| crystal | space group | functional | result |
|---|---|---|---|
| cubic CuNa₂Sb | F4̄3m, No. 216 | ML-DFT (r2SCAN) | electronic dielectric constant 14.2 |
| triclinic Br₂S₃O₁₁ | P1, No. 1 | ML-r2SCANh | electronic dielectric constant 2.77 |
| KTaS2 | P63/mmc | ML-hybrid DFT (HSE06) | electronic dielectric constant 9.3 |
| MgGa2Bi4O12 | P21 | ML-DFT (r2SCAN) | ε_elec from r2SCAN 5.71 |